ML-r2SCAN+rVV10 gives ZrSiO4(101) with a RuAl(110) overlayer (remark: this method failed a lab check) a work of separation of 1.40 J/m².
ML-r2SCAN+rVV10 gives Ag(001) on RuO2(100) (rutile structure) (remark: this method failed a lab check) a work of separation of 1.30 J/m².